Estimated by a model fitted to DFT

Within estimated r²SCAN+rVV10, SeO₂ (100) (P4₂/mbc)/B (101̄1) (R3̄m) is found to have a work of separation of 1.55 J m-2.

PrHg (110) (Pm3̄m)/CaGeN₂ (110) (I4̄2d) was studied in estimated r²SCAN+rVV10 (remark: this method failed a lab check: work of separation), where its work of separation equals 1.94 J m-2.

Li₂S (111) (Fm3̄m)/YTaO₄ (010) (P2/c) was studied in estimated r²SCAN+rVV10, where its work of separation equals 0.79 J m-2.

Within estimated r²SCAN+rVV10, RbBr (100) (Fm3̄m)/InSe (0001) (P6₃/mmc) is found to have a work of separation of 0.19 J m-2.

PaAs₂ (001) (P4/nmm)/Cu₂ZnSnS₄ (100) (I4̄) was studied in estimated r²SCAN+rVV10 (remark: this method failed a lab check: work of separation), where its work of separation equals 0.98 J m-2.

NbIr₃ (110) (Pm3̄m)/NbO (100) (Pm3̄m) was studied in estimated r²SCAN+rVV10, where its work of separation equals 4.91 J m-2.

CoCr₂O₄ (111) (Fd3̄m)/NaBiO₃ (0001) (R3̄) was studied in estimated r²SCAN+rVV10, where its work of separation equals 0.36 J m-2.

Bi (0001) (R3̄m)/Ta₂N (0001) (P3̄1m) was studied in estimated r²SCAN+rVV10, where its work of separation equals 1.61 J m-2.

Immm Li2PdO2(011) on Pnnm RuSb2(010) was studied in estimated r²SCAN+rVV10, where its work of separation equals 0.46 J m-2.

CoSi₂ (111) (Fm3̄m)/Sb (011̄5) (R3̄m) was studied in estimated r²SCAN+rVV10, where its work of separation equals 1.22 J m-2.

V₂AlC (0001) (P6₃/mmc)/Ba₂ZnBi₂ (011) (Ibam) was studied in estimated r²SCAN+rVV10 (remark: this method failed a lab check: work of separation), where its work of separation equals 2.01 J m-2.

Within estimated r²SCAN+rVV10, TiAl₃ (101) (I4/mmm)/CaO₂H₂ (0001) (P3̄m1) (remark: this method failed a lab check: work of separation) is found to have a work of separation of 0.7 J m-2.